crystal, space group, theory, hole density of states mass [m_e]
tetragonal Cl5 Rb3 Zn1, I4/mcm, ML-r2SCAN+rVV10, 7.0
monoclinic Ag1 Cs2 F8 In1 Mg1, P21, ML-r²SCAN, 20.2
hexagonal C1 Cs1 F1 O3 Sr1, P-62m, ML-r²SCAN, 5.7
tetragonal Br3 Cl3 Mo1 Tl2, I4/m, ML-r2SCAN+U+rVV10, 3.00
triclinic Cd6 Cs6 Te11, P1, ML-r2SCAN+rVV10, 2.90
tetragonal Ca1 Mg2 N1 Sb1, P4/mmm, ML-r²SCAN, 0.49
Cs2AsI5, I4mm, ML-r2SCAN+rVV10, 3.11
PuI2Cl2, Cmmm, ML-r2SCAN+rVV10, 2.24
rhombohedral Bi1 I1 Mg1 Sr1, R-3m, ML-r2SCAN+rVV10, 2.39
triclinic C2 S8 Se1, P-1, ML-r2SCAN+rVV10, 3.35
SrNbFeNiO6, Cm, ML-r2SCAN+U, 6.3
monoclinic As2 Cd1 O8 Pd2, C2/m, ML-r²SCAN, 5.8
rhombohedral Cs1 S2 Tb1, R-3m, ML-r2SCAN+rVV10, 1.95
In4MgV3O12, P-1, ML-r2SCAN+U, 4.8
monoclinic Ce1 Mg1 Rb2 Se4, P2/m, ML-r2SCAN+rVV10, 2.86
triclinic C32H32MgV2O10, P-1, ML-r2SCAN+rVV10, 11.2
rhombohedral Ac2 Na1 O6 Ra1 Sm1, R-3, ML-r²SCAN, 4.7
MnAg2Ge3Te4S4, C2/c, ML-r2SCAN+rVV10, 2.28
RbCuPS3, C2/m, ML-r2SCAN+rVV10, 3.9
monoclinic Ba1 S4 Sb2, Cc, ML-r2SCAN+rVV10, 2.59
tetragonal Br6 Cs2 Na1 Y1, I4/m, ML-r2SCAN+rVV10, 8.1
In4Te3S3O24, R-3, ML-r²SCAN, 16.2
triclinic K12 Np9 S28 Sc3 Zr2, P1, ML-r2SCAN+rVV10, 4.2
CsAgZnCl4, P21/m, ML-r2SCAN+rVV10, 5.4
LiRhSi2O6, C2/c, ML-r²SCAN, 8.2
Ag3Np2SrSe6, C2/m, ML-r2SCAN+rVV10, 1.32
monoclinic Co3 O14 Si4 V2, C2/c, ML-r2SCAN+U, 11.1
trigonal Al1 O6 Pa1 Ti1, P-31c, ML-r²SCAN, 3.09
CsNi(SGeN)3, P21/c, ML-r²SCAN, 7.1
monoclinic I1 K1 O6 Ti1, P21/c, ML-r²SCAN, 11.9
triclinic C10H10Br4Os2As2O2U, P-1, ML-r2SCAN+rVV10, 10.6
trigonal Ag1 Br6 Na1 Pu1, P-31c, ML-r2SCAN+rVV10, 4.5